trigonal AuNbTi in P3m1, (01-11) facet by ML-DFT (PBEsol) => surface formation energy 2.1 J m-2
BaxSr1−xHfO3 (x = 0.5)/CaSnO3 interface, coherently strained to (001)-oriented KNbO3 by an ML model of a dielectric-dependent hybrid+SOC (remark: this method failed a lab check) => CBO (CaSnO3 relative to Ba0.5Sr0.5HfO3) -1.5 eV
tetragonal Al21Pt8 in I41/a by ML-r2SCAN meta-GGA => ħω_p 2.7 eV
Zr3SnPbO6 in Cmmm by ML-r2SCAN meta-GGA => predicted VBM–CBM gap 0.0 eV